Estimated by a model fitted to DFT

α-quartz SiO2, Al on Si's site next to K on Si's site by ML-estimated HSE06 -> binding energy associated with Al_Si(-1) + K_Si(-1) → Al_Si–K_Si(-2) 0.39 eV
rhombohedral LaAlO3, Sc on La's site next to Ta on La's site by estimated HSE06 -> E_B (neutral) 0.13 eV